Ba2LaGe3O9 in Cmmm by ML-r2SCAN+U => rms Fermi velocity 8.6 ×10⁵ m/s
Ni3Cd2Mg6Sr5 in Cmcm by ML-r2SCAN meta-GGA => rms Fermi velocity 3.90 ×10⁵ m/s
BiSb2P3Ru4 in Pmm2 by ML-r2SCAN meta-GGA => rms Fermi velocity 3.39 ×10⁵ m/s
ordered W0.5Mo0.5B4 in P-6m2 by ML-r2SCAN meta-GGA => rms Fermi velocity 6.03 ×10⁵ m/s
Ca3Hf3Sn8 in C2/m by ML-r2SCAN meta-GGA => rms Fermi velocity 3.89 ×10⁵ m/s
Tc4GaAl in Cmmm by ML-r2SCAN meta-GGA => rms Fermi velocity 4.59 ×10⁵ m/s
Pt4Cu2Sr3 in C2/m by ML-r2SCAN meta-GGA => rms Fermi velocity 5.10 ×10⁵ m/s
GaAl2Y5 in Cmcm by ML-r2SCAN meta-GGA => rms Fermi velocity 2.05 ×10⁵ m/s